Estimates for ideal, clean interfaces

crystal  method  remark  ideal work of separation [J/m²]
P6<sub>3</sub>/mmc V<sub>2</sub>AlC(0001)/Pmc2<sub>1</sub> AlInN<sub>2</sub>(010) [wurtzite (10-10)]  estimated r²SCAN+rVV10  this method failed a lab check: work of separation  3.3
Pm-3n Nb<sub>3</sub>Ge(111)/P3<sub>1</sub>21 IrGe<sub>4</sub>(0001)  estimated r²SCAN+rVV10  -  3.75
Fm-3m Cu(110) on Pm-3m TmTl(110)  estimated r²SCAN+rVV10  -  2.85
Pm-3m RuAl(111) on P-62m Pd2Si(10-10)  estimated r²SCAN+rVV10  -  4.18
film of Al(111) on CuAl2-structured Mo<sub>2</sub>B(101)  estimated r²SCAN+rVV10  this method has passed no lab check, and failed one on pairs that react  3.81
P63/mmc ZrNi3(10-10) on Fm-3m HfC(100)  estimated r²SCAN+rVV10  -  3.04
film of RuAl(110) on C40-structured VSi<sub>2</sub>(11−21)  estimated r²SCAN+rVV10  this method has passed no lab check, and failed one on pairs that react  4
P2<sub>1</sub>/m Pt<sub>6</sub>Si<sub>5</sub>(001)/Fm-3m Pt(111)  estimated r²SCAN+rVV10  -  4.59
Fd-3m LaRu<sub>2</sub>(100)/P4/mmm FePt(100)  estimated r²SCAN+rVV10  -  3.86
C2/m TiO(201)/Pnnm InS(010)  estimated r²SCAN+rVV10  this method failed a lab check: work of separation  2.4
P63/mmc Be(10-10) on Pnma SrNbO3(100)  estimated r²SCAN+rVV10  -  2.38
film of Al(001) on baryte-structured BaSO<sub>4</sub>(100)  estimated r²SCAN+rVV10  this method failed a lab check: a work of adhesion's change between two substrates  0.52
Fd-3m C(100)/P4<sub>2</sub>/mmc PtS(101)  estimated r²SCAN+rVV10  -  2.66
Pm-3n Cr<sub>3</sub>Si(111)/P3<sub>2</sub>21 SiO<sub>2</sub>(10-10)  estimated r²SCAN+rVV10  this method failed a lab check: work of separation  2.98
P-3m1 Zr<sub>5</sub>Te<sub>6</sub>(10-10)/R-3 CrI<sub>3</sub>(0001)  estimated r²SCAN+rVV10  this method failed a lab check: work of separation  0.29
film of Ag(001) on M′-fergusonite-structured YTaO<sub>4</sub>(−111)  estimated r²SCAN+rVV10  this method failed a lab check: a work of adhesion's change between two substrates  0.66